# Predictions of a model fitted to DFT

Compound & Symmetry & Functional & Electronic permittivity \\
\hline
HgP2 & P63/mmc, No. 194 & ML-HSE06 & 19.3 \\
Be2ZnCdSe4 & P21, No. 4 & ML-r2SCAN & 6.02 \\